a-Se₀.₇Sb₀.₁₉As₀.₁₁ by ML-r²SCAN with HSE06's shift (remark: a learned potential made the glass; this method failed a lab check) -> estimated Tauc gap energy ET 1.31 eV